A fitted model's guesses for materials that may not exist

Compound	Symmetry	System	Method	Remark	Result
MnRh4Ge2	R-3m	single Ge ↔ Rh site swap, charge: 0	ML-r²SCAN	-	defect formation energy E_form of a closely spaced antisite pair 2.46 eV
Li2CeSc2PbSe7	P-1	-	ML-r2SCAN+rVV10	-	κL (avg., isotopically pure, 300 K, r2SCAN-BTE) 1.60 W/m·K
FeCuBr2	Cm	-	ML-r2SCAN+rVV10	-	ΔEf -0.36 eV/atom
vanadium(110)/Ta-terminated ditantalum boride (001) (CuAl2 structure)	-	-	ML-r2SCAN+rVV10	this method failed a lab check	ideal work of separation 5.03 J/m^2
Sr0.5Pb0.5Zr0.25Sn0.75O3/barium stannate heterojunction, coherently strained to (001)-oriented CaTiO3	-	-	an ML model of a dielectric-dependent hybrid + spin-orbit coupling	this method failed a lab check	valence band step from the second layer to the first layer 1.45 eV
glassy Ga–Te–S (4 at.% Ga, 86 at.% Te and 10 at.% S)	-	-	an ML model of a learned potential	-	ρ_mass 5.58 g/cm³
amorphous Ge28Ga7S65	-	-	ML-HSE	a learned potential made the glass	estimated band gap Eg excluding band-tail states 2.87 eV
ordered AgGaTe0.5Se1.5	Pbca	V_Se center	ML-DD-RSH-CAM	further charges may be stable	(-/0) charge transition level above the VBM 1.39 eV